Values estimated by a neural network for possibly hypothetical materials (not calculations):

ML-r2SCAN+U run on ZrTcO4 (C2/m, #12) finished: electron effective mass m_n* (density of states) = 3.5 m_0
ML-r²SCAN run on La2CuZn3Ge4 (P-4m2, #115) finished: density of states at the Fermi level = 0.220 per eV per atom
ML-r²SCAN run on V6Sn2S (P-62m, #189) finished: hyperbolic bandwidth = 0.000 eV
ML-r2SCAN+U run on K2NaPaCl6 (Fm-3m) finished: hole density-of-states effective mass = 17.2 m_0
ML-r²SCAN run on MgCoRuSi (F-43m, #216) finished: σ_abs/V for a small spherical nanoparticle in water at λ = 400–700 nm = 19.3 μm²/μm³
ML-r²SCAN run on La12OCl34 (P-1), at 300 K finished: lattice part of the thermal conductivity along c = 0.75 W m-1 K-1
ML-r²SCAN run on La5Mg13In4Ge3 (P-62m, #189) finished: interband contribution to ε_2 at 5 eV = 5.46
ML-r²SCAN run on CaLaInO4 (Pnma), at 300 K finished: coherences' conductivity κ_C as a percentage of total lattice thermal conductivity = 6.8